Machine-learning estimates, not calculations

C49 ZrSi2(010) grown on monoclinic NbSe3(001) by ML-estimated r²SCAN+rVV10 → work of separation per unit area 2.1 J/m^2
tetragonal Ta2Ni(110) grown on monoclinic MoO2(010) by ML-estimated r²SCAN+rVV10 → work of separation per unit area 4 J/m^2
Fd-3m ZnGa2O4(100) on P4/nmm LaSF(001) by ML-estimated r²SCAN+rVV10 → work of separation per unit area 1.8 J/m^2
Cmcm FeAl6(100) on R-3m PtCoO2(01-12) by ML-estimated r²SCAN+rVV10 → work of separation per unit area 2.9 J/m^2
Ga(010) on O-ended PtCoO2(0001) (delafossite structure) by ML-estimated r²SCAN+rVV10 (remark: this method has passed no lab check, and failed one on pairs that react) → interface separation energy 3.1 J/m^2
orthorhombic Y4C5(010) grown on scheelite-type CaWO4(112) by ML-estimated r²SCAN+rVV10 (remark: this method failed a lab check: work of separation) → work of separation per unit area 1.5 J/m^2
F-43m AgI(110) on Fm-3m CaF2(111) by ML-estimated r²SCAN+rVV10 → work of separation per unit area 0.2 J/m^2
hexagonal BaAg5(11-21) grown on cubic SrTe(100) by ML-estimated r²SCAN+rVV10 (remark: this method failed a lab check: work of separation) → work of separation per unit area 0.6 J/m^2
face-centered cubic Pd(110) grown on hexagonal Be(0001) by ML-estimated r²SCAN+rVV10 → work of separation per unit area 4.2 J/m^2
1:2 ordered perovskite Ba3MgNb2O9(0001) grown on tetragonal YPO4(110) by ML-estimated r²SCAN+rVV10 → work of separation per unit area 1.2 J/m^2
monoclinic LaNbO4(110) grown on cubic Ge(111) by ML-estimated r²SCAN+rVV10 → work of separation per unit area 0.8 J/m^2
delafossite PtCoO2(11-20) grown on cubic YP(100) by ML-estimated r²SCAN+rVV10 → work of separation per unit area 1.8 J/m^2